# Surrogate-model predictions for known or invented materials

BaLa2Pt7B2 (R-3m) by ML-r2SCAN meta-GGA => reflectance (650 nm) 55.9 %
TbAgSn (P63mc) by ML-r2SCAN meta-GGA => reflectance (650 nm) 57.1 %
MgAu2Te2 (P-3m1) by ML-r2SCAN+rVV10 => reflectance (650 nm) 36.2 %
Fe3Mo8Al (P3m1) by ML-r2SCAN meta-GGA => reflectance (650 nm) 61.9 %
PrSiPt2 (P4/nmm) by ML-r2SCAN meta-GGA => reflectance (650 nm) 49.5 %
Ru3Al2GeSi3 (C2) by ML-r2SCAN meta-GGA => reflectance (650 nm) 44.2 %
Pd4TaSb (C2/m) by ML-r2SCAN meta-GGA => reflectance (650 nm) 52.3 %
Ca3Ni2In3 (P-62m) by ML-r2SCAN meta-GGA => reflectance (650 nm) 63.6 %